Surrogate-model predictions

ML-estimated HSE run on bulk 2H-tungsten diselenide, interstitial S diffusion, 2- charge state finished: migration barrier = 1.36 eV